Crystal & Space group & System & Functional & Remark & Result \\
\hline
I41md NbAs(103) on P-4m2 InGaP2(100) [zincblende (110)] & - & - & ML-r2SCAN+rVV10 with HSE06 band edges & this method failed a lab check & electron barrier 0.86 eV \\
orthorhombic Na$_{2}$SH$_{2}$Se & Pmc2$_{1}$ & point defect $\mathrm{Se_{i}}$ & ML-r2SCAN with HSE06 band edges & further charges may be stable & transition level above valence band (+1/0) 0.68 eV \\
film of HfRu on c-BN(110) & - & - & ML-r2SCAN with HSE06 band edges & this method failed a lab check & electron barrier 2.97 eV \\
tetragonal ZnCaSiH & P4/nmm & - & ML-DFT (r2SCAN) & - & formation energy -0.38 eV per atom \\
a-HfSiO$_{4}$ covered by Al$_{3}$Ca & - & - & ML-DFT (r2SCAN) & a learned potential made the glass; this method failed a lab check & effective work function 3.66 eV \\
triclinic Hg$_{2}$Ni$_{3}$Np$_{3}$CaSe$_{6}$O$_{12}$ & P$\bar{1}$ & - & ML-r2SCAN+U & - & electron effective mass 7.8 electron masses \\
monolayer SnSe2 on Nb(110) & - & - & ML-r2SCAN+rVV10 with HSE06 band edges & this method failed a lab check & electron barrier 0.59 eV \\
cubic UNiCaBaO$_{6}$ & F$\bar{4}$3m & - & ML-r2SCAN+U, with HSE06's ε∞ & - & static dielectric constant 20.1 \\
hexagonal Y$_{2}$BaS$_{4}$ & P6$_{3}$ & - & ML-DFT (r2SCAN) & - & predicted band gap 2.31 eV \\
Si7Ni8Pd4Pt2 & Fmm2 & - & ML-DFT-PBEsol & - & formation energy -0.62 eV per atom \\
TaC(100) deposited on Ga$_{2}$AsP(100) [zincblende (110)] & - & - & ML-r2SCAN+rVV10 with HSE06 band edges & this method failed a lab check & electron barrier 1.17 eV \\
TiNbMo6 & Amm2 & - & ML-DFT (r2SCAN) & - & shear modulus 96 GPa \\
TiAl$_{3}$(001)/BaS(100) & - & - & ML-r2SCAN+rVV10 & this method failed a lab check & work of separation 0.91 J/m² \\
Hg0.0625Cd0.0625Mg0.875S/InAs0.6875P0.3125 on InP(110) & - & - & ML-HSE06+SOC & this method failed a lab check & hole barrier from the first layer into the second -1.92 eV \\
Y$_{2}$SiO$_{5}$(20$\bar{1}$)/BiCuS$_{2}$(001) & - & - & ML-r2SCAN+rVV10 & this method failed a lab check & work of separation 0.74 J/m² \\
triclinic C$_{14}$H$_{21}$NO$_{4}$ & P$\bar{1}$ & at 300 K & ML-DFT (r2SCAN) & - & isotopically pure lattice thermal conductivity 1.39 W/(m K) \\
rhombohedral TaLi$_{7}$O$_{6}$ & R3 & point defect $\mathrm{Co_{O}}$, in the growth that favours it most & ML-r2SCAN with HSE06 band edges & further charges may be stable & formation energy with Fermi level in mid gap 2.83 eV \\
amorphous SiO$_{2}$/HfO$_{2}$ stack with an oxide layer whose cations are 75% sodium and 25% molybdenum & - & - & ML-DFT (r2SCAN) & a learned potential made the glass; this method failed a lab check; the HfO2 is largely crystalline & threshold shift -1.397 V \\
tetragonal TiSmGe & I4/mmm & - & ML-DFT (r2SCAN) & - & formation energy -0.77 eV per atom \\
monoclinic BiSmO$_{4}$ & P2$_{1}$/c & - & ML-DFT (r2SCAN) & - & shear modulus 60 GPa \\
amorphous Al59K24Si17 oxide & - & - & ML-DFT (r2SCAN) & a learned potential made the glass & static dielectric constant 6.81 \\
tetragonal Nd$_{2}$O$_{2}$ICl & P4mm & - & ML-r2SCAN+rVV10 & - & hole mass 1.16 m_e \\
a-Mg$_{0.5}$Si$_{0.5}$O$_{1.09}$N$_{0.27}$ on a 4H-SiC substrate & - & - & ML-r2SCAN with hybrid band edges & a learned potential made the glass; this method failed a lab check & electron barrier 1.48 eV \\
orthorhombic C$_{14}$H$_{10}$MgN$_{6}$Zn & Cccm & - & ML-r2SCAN+rVV10 & - & electron effective mass 4.6 electron masses \\
orthorhombic K$_{7}$O$_{2}$Cl$_{3}$ & Cmmm & (110) face & ML-r2SCAN+rVV10 & - & surface energy 0.29 J/m² \\
orthorhombic BeB$_{4}$O$_{7}$ & Pmn2$_{1}$ & point defect $\mathrm{Be_{i}}$ & ML-r2SCAN with HSE06 band edges & further charges may be stable & transition level above valence band (+1/0) 6.67 eV \\
hexagonal Nb$_{2}$TiKGe$_{6}$N$_{12}$ & P$\bar{6}$2m & (0001) face & ML-DFT (r2SCAN) & - & adsorption energy of H2O by r2SCAN -0.72 eV \\
trigonal Ca$_{3}$SeS$_{2}$ & P$\bar{3}$m1 & point defect $\mathrm{N_{Se}}$ & ML-hybrid DFT (HSE06) & further charges may be stable & transition level above valence band (0/-1) 1.21 eV \\
amorphous Ni93Ca7 oxynitride with 37% N & - & - & ML-DFT (r2SCAN) & a learned potential made the glass & static dielectric constant 14.6 \\
amorphous Hf–Ge–Al–B–O (26.9 at.% Hf, 2.7 at.% Ge, 2.4 at.% Al, 2 at.% B and 65.9 at.% O) & - & - & ML-r2SCAN+rVV10 & a learned potential made the glass & density 8.42 g/cm³ \\
tetragonal InNaS$_{2}$ & I$\bar{4}$2d & - & ML-DFT (r2SCAN) & without LO-TO splitting & highest zone-center phonon 320 cm⁻¹ \\
amorphous Ge52Ti29Si19 oxide & - & - & ML-DFT (r2SCAN) & a learned potential made the glass & static dielectric constant 7.6 \\